Rough figures, taken from calculations and perturbed at random.

What does approximate hybrid DFT (HSE06) give for the association energy (E_F at the CBM, energy cost of separating the pair) of C on As's site next to N on As's site in zinc-blende GaAs (F-43m)? -0.4 eV.
At the approximate PBE0 level, the association energy ((C_O-Ge_Zr)⁺² formed from C_O⁺² + Ge_Zr⁰, energy cost of separating the pair) for C on O's site next to Ge on Zr's site in monoclinic ZrO2 (P21/c) is about 2.92 eV.
System: vacancy-assisted diffusion of substitutional C on O sites in polar orthorhombic hafnium oxide (q=0); functional: approximate DFT (r2SCAN); highest transition-state energy among solute hops: 1.55 eV.
Approximate r²SCAN+rVV10 with HSE06 band edges puts the conduction band offset E_c(film) − E_c(substrate) for the FeAs2(010) (Pnnm)/Ag2O3(010) (Fdd2) interface at about 0.49 eV.
Entry for a Nb2C(011) (Pnma) contact to ScF3(100) (Pm-3m) (remark: this method failed a lab check: a barrier's change between two metals on one substrate): approximate r²SCAN+rVV10 with HSE06 band edges Φ_Bp = 6.71 eV.
Within approximate hybrid DFT (HSE06), the association energy (neutral defects, energy cost of separating the pair) for the C–P complex (C_N–P_Si) in sinoite (disilicon dinitride oxide) comes to about 4.8 eV.
The approximate hybrid DFT (HSE06) number for the (−4/−6) charge transition level below the CBM of the F–P complex (F_O–P_Si) in hafnon (hafnium silicate) (remark: some electrons of F_O–P_Si(-6) may be the host's own; F_O–P_Si(-6) may not be converged; the host may rearrange around F_O–P_Si(-6)) is -0.1 eV.
